Approximate values from a learned model for materials that may not exist:

Formula  Method  Remark  Estimated optical gap E_opt from Tauc extrapolation [eV]
a-In–Ti–O (25.6 at.% In, 12 at.% Ti and 62.4 at.% O)  ML-r²SCAN with HSE06's shift  a learned potential made the glass; this method failed a lab check  3.32
amorphous Si81Ge19 oxide  ML-r²SCAN with HSE06's shift  a learned potential made the glass; this method failed a lab check  6.22